# Surrogate-model predictions for real and hypothetical materials (not first-principles results)

Within ML-r2SCAN+rVV10, amorphous Hf54Ge20Ti20Zr6 oxide (remark: a learned potential made the glass) is found to have a density of 7.12 g/cm³.
The (130) surface plane of AgYPbSe3 [Cmcm] was studied in ML-DFT (r2SCAN), where its ionization energy equals 4.89 eV.
Within ML-DFT (r2SCAN), the (101) surface plane of Pt4Pd5Mg4 [I4/m] is found to have a work function of 4.35 eV.
The point defect Te_Ge in stillwellite-type lanthanum borogermanate [P31] was studied in ML-hybrid DFT (HSE06) (remark: further charges may be stable), where its transition level above valence band (+1/0) equals 2.83 eV.
the Bi(0001)/ZrO2(210) (polar orthorhombic hafnia structure) interface was studied in ML-r2SCAN+rVV10 with HSE06 band edges, where its electron barrier equals 2.22 eV.
Within ML-r2SCAN+rVV10, a Ru(10-10) contact to GaSe monolayer is found to have a unrelaxed work of separation of 1.25 J/m².
Within ML-r2SCAN+U, Y2As4O9 [P-1] is found to have a shear modulus of 26.0 GPa.
Within ML-hybrid DFT (HSE06), the point defect Sc_Mg in ordered CaMgGe0.5Si0.5 [P4mm] (remark: further charges may be stable) is found to have a transition level above valence band (0/-1) of 0.59 eV.